Moreover, ThSr₂S₄ has an ML-estimated formation enthalpy per atom of -2.47 eV/atom.